SrMg8Al4 in I4/mmm
functional: ML-r2SCAN
ε_2^inter(3 eV): 7.33

Zr6VCu2Rh16W3 in #160
functional: ML-r2SCAN
ε_2^inter(3 eV): 23.2

Ni9RuAl2 in P4/mmm
functional: ML-r2SCAN
ε_2^inter(3 eV): 12.7

ZrPdCuAl in #216
functional: ML-r2SCAN
ε_2^inter(3 eV): 10.8

NpAl in Pm-3m
functional: ML-r2SCAN
ε_2^inter(3 eV): 15.8

La2AuBi5 in #107
functional: ML-r2SCAN+rVV10
ε_2^inter(3 eV): 13.4

Mn4NiPd in #15
functional: ML-r2SCAN
ε_2^inter(3 eV): 16.6

La3Al2O7 in #139
functional: ML-r2SCAN
ε_2^inter(3 eV): 0.429

V6RhAl in #189
functional: ML-r2SCAN
ε_2^inter(3 eV): 20.8

Ba4NiSnBi in #47
functional: ML-r2SCAN
ε_2^inter(3 eV): 9.5

Al12Co10Ni9Pb in R-3c
functional: ML-r2SCAN
ε_2^inter(3 eV): 9.6

Nb6SbTe2Se3 in #156
functional: ML-r2SCAN+rVV10
ε_2^inter(3 eV): 13.6

TiSnIr3Pt2 in P4/mmm
functional: ML-r2SCAN
ε_2^inter(3 eV): 25.8

HfWNi6 in #194
functional: ML-r2SCAN
ε_2^inter(3 eV): 23.9

GdHf2Al3Ag2 in #63
functional: ML-r2SCAN
ε_2^inter(3 eV): 12.8

Y2MgTi2Nb12Mo4 in C2/m
functional: ML-r2SCAN
ε_2^inter(3 eV): 19.0